The following values are all machine-learning estimates of the named functional's results, rather than calculations or measurements. Some random noise has been added.

In ML-predicted HSE06, the overall binding energy associated with the vacancy-centred NGaV cluster in germanium (remark: all defects neutral) is 2.5 eV.
For a system consisting of Ge containing Cd on a host lattice site and interstitial Ag as nearest neighbours, the ML-predicted HSE06 pair binding strength (energy by which the neutral pair lies below its separate neutral constituents) is 1.7 eV.
In the case of the Mo interstitial held at the C3V cluster in Si, the interstitial binding energy (relative to the existing neutral cluster and a distant neutral interstitial, positive if bound) from ML-predicted HSE06 is 3.3 eV.
If you need the total vacancy-dopant binding energy for a single As2Zn2V defect in Si (remark: all defects neutral), ML-predicted HSE06 gives 7.1 eV.
The ML-predicted HSE06 functional places the defect binding energy (pair and separate parts all uncharged, positive means bound) for the nearest-neighbour configuration of Hf on a host lattice site and the Be_Ge substitutional defect in germanium at about 0.5 eV.
With ML-predicted HSE06, the pair binding energy (energy of the isolated neutral defects minus that of the neutral pair) for the first-neighbour pair formed by Ag on the Si sublattice and one Cd atom in place of a host Si atom in SiGe is 0.7 eV.
The ML-predicted HSE06 number for the full dissociation energy (cost of separating the cluster into a vacancy and individual dopants, all neutral) of the vacancy-dopant cluster Sn2SiV in germanium is about 1.14 eV.
Using ML-predicted HSE06, we find that the total binding energy (neutral cluster relative to all its separate neutral parts, positive if bound) for a vacancy with one In and one As on neighbouring lattice sites in germanium is 3.06 eV.
For reference, the ML-predicted HSE06 pair stabilization energy (energy saved by combining two neutral defects into a neutral complex) for substitutional C on the Ge site paired with a single W interstitial at nearest-neighbour distance in Ge (Fd-3m) is 1.86 eV.
According to ML-predicted HSE06, the binding energy (neutral pair relative to its separate neutral parts, positive if bound) for a defect pair in Ge with an interstitial Ta atom next to the W-on-Ge substitution equals 2.1 eV.
With ML-predicted HSE06, the incremental interstitial binding energy for an extra vanadium atom between lattice sites bound to a vacancy decorated with three Be on adjacent substitutional sites in germanium (remark: all defects neutral) is 2.3 eV.
Going by ML-predicted HSE06, the overall cluster binding energy (all species neutral, positive when more stable than the fully separated parts) for a cluster of one N and two As substituted next to a vacancy in silicon should be 5.8 eV.
For Ag substituting for Si adjacent to Zr at a site normally held by Si in silicon, the binding energy (cost of moving the two defects far apart, all species neutral) expected from ML-predicted HSE06 is 1.2 eV.
For a single Re atom replacing Ge and Zn at an interstitial site side by side in Ge (Fd-3m), the neutral complex binding energy expected from ML-predicted HSE06 is 2.2 eV.
The ML-predicted HSE06 result for the pair binding energy of one S atom in an interstitial position and Pd on a host lattice site in adjacent positions in the Si (Fd-3m) lattice (remark: all defects neutral) is 1.7 eV.
Property: defect-pair binding energy; system: the 1NN complex of one Na atom in an interstitial position with O occupying one Ge site in SiGe (remark: all defects neutral); ML-predicted HSE06 value: about 1.7 eV.
